Estimates from a network trained on simulations for materials that may not exist

Calculations on potassium titanium telluride (KTiTe₂) (R3̄m, No. 166) with ML-r²SCAN yield a modulus of elasticity in shear of 21 GPa.

Calculations on double-layer Mg₃Ge₄O₁₀(OH)₂ with ML-r2SCAN+rVV10 (remark: this method failed a lab check) yield a separation energy per unit area of 0.32 J/m^2.

Calculations on thallium molybdenum fluoride (Tl₃MoF₆) (P2₁/c, No. 14) with ML-r2SCAN+U (remark: without LO-TO splitting) yield a highest Γ-point phonon frequency of 488 cm^-1.

Calculations on Sc₈O₃N₅ (R3̄m, No. 166) with ML-r²SCAN yield a formation energy of -2.6 eV/atom.

With ML-r2SCAN+rVV10, we obtain for a neutral S vacancy in RaSr2Sn2Si2S (I4cm) (S-rich) a defect formation enthalpy ΔH_f of 4.8 eV.

With ML-r²SCAN, we obtain for a neutral N monovacancy (VN) in Nb₂Be₁₂Y₁₁B₁₂N₁₃ (I4/mmm, No. 139) (N-rich limit) a defect formation enthalpy ΔH_f of 3.9 eV.

With ML-r²SCAN, we obtain for the (103) surface of ThZn12 (I4/mmm) a specific surface energy of 1.2 J/m^2.

Calculations on rubidium rhodium oxide (RbRhO₂) (R3̄m, No. 166) with ML-r²SCAN yield an electron effective mass m* of 0.9 m0.

With ML-r2SCAN+rVV10 with HSE06 band edges, we obtain for the InP (110) (F4̄3m)/Bi₂TeO₆ (010) (Cmce) interface a valence-band offset (InP minus Bi₂TeO₆) of 1.7 eV.

With ML-r²SCAN, we obtain for lanthanum silver selenide (La₂AgSe₄) (P2₁/c, No. 14) an electron effective mass m* of 1.2 m0.

With ML-HSE06, we obtain for Al on the Mg site (AlMg) in magnesium mercury sulfide (MgHg₂S₃) (Cmc2₁, No. 36) (remark: further charges may be stable) a (+/0) charge transition level above the VBM of 1.7 eV.

With ML-HSE06, we obtain for nickel bismuth gold fluoride (Ni₄Bi₃AuF₂₀) (Pm, No. 6) a high-frequency relative permittivity of 2.9.